amorphous Ta–Te–S (7 at.% Ta, 26 at.% Te and 67 at.% S); ML-r2SCAN+D3 (remark: a learned potential made the glass); estimated band gap (tail states excluded) 1.27 eV
amorphous ZrHfAlOx (Zr:Hf:Al = 56:25:19); ML-r2SCAN with HSE06's shift (remark: a learned potential made the glass; this method failed a lab check); estimated Tauc optical gap 5.24 eV
MnAlBTeSe₃ in #71, at 300 K; ML-r2SCAN+rVV10; isotopically pure κph 4.9 W/m·K
Ba4CaTe5 in I4/mmm, (114) surface, from the bulk band edges; ML-r2SCAN+rVV10; ionisation energy 4.52 eV
amorphous AlYSrOx (Al:Y:Sr = 48:40:12); ML-DFT-r2SCAN (remark: a learned potential made the glass); estimated Eg (with band tails) 4.10 eV
Fm3̄m TiN(100) contact on P4/nmm Ba₂OTe(001); ML-r2SCAN+rVV10 with HSE06 band edges (remark: this method failed a lab check); φBn 0.27 eV
Sr₁₂NiAs₂S₇ in #121; ML-r2SCAN+rVV10; estimated bandgap energy 0.48 eV
amorphous Ti–Mg–Si (72 at.% Ti, 5 at.% Mg and 23 at.% Si); ML-DFT-r2SCAN (remark: a learned potential made the glass; the modulus is about 15% above a fully relaxed glass's); Young modulus 127 GPa